Surrogate-model predictions

According to surrogate r2SCAN, migration of interstitial Au in InP (F-43m) (zinc-blende, charge -1) has a rate-limiting migration barrier of 0.8 eV.
According to surrogate HSE06, Ti_Zn + V_Zn complex carrying total charge 0 in ZnO (P63mc) (wurtzite) has a hopping barrier for long-range diffusion of 1.52 eV.
According to surrogate r2SCAN, Be on C moving with a neighbouring V_C in rock-salt TiC has a kinetic barrier to long-range diffusion of 4.23 eV.
According to surrogate r2SCAN, La interstitial with charge +3 in BN (F-43m) (zinc-blende) has a kinetic barrier to long-range diffusion of 3.06 eV.
According to ML-estimated HSE06, Br(O) diffusing via V(O) [+1] in polar orthorhombic HfO2 has a migration enthalpy of 3.32 eV.
At the ML-estimated r2SCAN level, Bi_C + V_C complex carrying total charge -2 in 4H-SiC shows a migration enthalpy of 4.51 eV.
At the ML-r2SCAN level, mobile interstitial Pd [+1] in C (diamond-cubic) shows a rate-limiting migration barrier of 2.69 eV.
According to surrogate HSE06, mobile interstitial Pd [0] in BAs (F-43m) (zinc-blende) has a migration barrier of 1.03 eV.
At the ML-estimated HSE06 level, the -2 state of S atom at an interstitial site in rhombohedral YOF shows a kinetic barrier to long-range diffusion of 1.59 eV.
According to estimated HSE06, interstitial Co diffusion in ZnTe (F-43m) (zinc-blende, charge +2) has a hopping barrier for long-range diffusion of 0.49 eV.
According to estimated r2SCAN, the 0 state of Pt interstitial in YF3 (Pnma) (orthorhombic) has a migration enthalpy of 1.18 eV.
At the ML-predicted r2SCAN level, the +4 state of Ge in interstitial configuration in Y3Al5O12 (garnet) shows a migration barrier of 1.43 eV.
According to ML-predicted HSE06, vacancy-assisted S on Te sites (with V_Te) [0] in CdTe (zinc-blende) has a migration enthalpy of 1.9 eV.
At the ML-HSE06 level, the -6 state of Ca(Zr) diffusing via V(Zr) in ZrO2 (monoclinic) shows an energy barrier for diffusion (excluding formation) of 2.57 eV.
According to ML-predicted r2SCAN, vacancy-mediated Cl_O (V_O partner) [+1] in wurtzite BeO has a migration enthalpy of 5.07 eV.
According to ML-estimated r2SCAN, vacancy-mediated Cu_Ag (V_Ag partner) in fcc Ag has a migration barrier of 0.62 eV.